Machine-learning estimates, not calculations

ML-HSE06 run on BN [F-43m], interstitial Cr next to interstitial Cu (remark: shallow levels aren't counted) finished: (3+/4+) thermodynamic transition level above the valence band edge = 0.24 eV
surrogate HSE06 run on α-quartz SiO2 [P3_221, #154], migration of the Br interstitial, -1 charge state finished: migration barrier = 0.27 eV
estimated r²SCAN run on α-quartz GeO2 [P3_121, #152], migration of the Mn interstitial, +4 charge state finished: migration barrier = 0.84 eV
estimated HSE06 run on baddeleyite-type HfO2, Nb at the Hf position complexed with Te at the O position (NbHf–TeO) finished: Eb for Nb_Hf′ + Te_O^{×} → (Nb_Hf–Te_O)′ (positive if bound) = 0.83 eV
surrogate HSE06 run on GaN, Sn at the Ga position complexed with a N interstitial (Sn_Ga–N_i) finished: Eb for Sn_Ga^{•} + N_i^{•} → (Sn_Ga–N_i)^{••} (positive if bound) = -0.98 eV
ML-predicted HSE06 run on monoclinic Ga2O3, Ga antisite on the O site complexed with Cu in an interstitial position (Ga_O–Cu_i) finished: Eb for Fermi level at the host's own trapped hole's level (positive if bound) = -2.55 eV
ML-HSE06 run on monoclinic ZrO2 [P2_1/c, #14], B at the Zr position complexed with P at the O position (BZr–PO) (remark: shallow levels aren't counted) finished: (2+/4+) thermodynamic transition level below the conduction band edge = 2.71 eV
estimated HSE06 run on Si2N2O [Cmc2_1, #36], Ga at the Si position complexed with Mg at the Si position (GaSi–MgSi) (remark: shallow levels aren't counted) finished: (0/+) thermodynamic transition level below the conduction band edge = 6.24 eV